Estimates, from a fitted model

# ML-estimated band gap energy [electron volts]; ML-estimated room-temperature thermal conductivity [W/(m K)]
Ag6Sb6PbS13 | 1.6, 0.356
NaRu0.01Rh0.99F6 | 1.6, 2.13
Ba3SiBr0.06I1.94 | 0.9, 0.58
CrSe3 | 0.51, 2.48
Y2TeO2 | 2.2, 5.01
GeTe0.99S0.01 | 0.64, 1.72
K2Si2Cd3S8 | 3.3, 1.02
orthorhombic HoBaCsTe3 (Cmcm) | 2.2, 0.83